crystal	method	remark	Young's modulus [GPa]
amorphous Al46Hf30Ta24 oxide	ML-r²SCAN+rVV10	a learned potential made the glass	136
glassy Al₂O₃-MgO-SiO₂ (molar ratio 46:29.2:24.8)	ML-r²SCAN+rVV10	a learned potential made the glass	129
amorphous Ge30As38Se32	ML-r²SCAN+rVV10	a learned potential made the glass	29.5
glassy Al₀.₉Zr₀.₁O₁.₂₃N₀.₂₂	ML-r²SCAN+rVV10	a learned potential made the glass	167
glassy Ti₆₆N₂₂H₁₂ (ρ = 2.418 g/cm³)	ML-r²SCAN+rVV10	a learned potential made the glass	175
glassy Lu₂O₃-Al₂O₃-GeO₂ (molar ratio 41.8:22.1:36.1)	ML-r²SCAN+rVV10	a learned potential made the glass	113
glassy TeO₂-SrO (molar ratio 58:42)	ML-r²SCAN+rVV10	a learned potential made the glass	38.7
amorphous Sn49S39W12 oxide	ML-r²SCAN+rVV10	a learned potential made the glass	62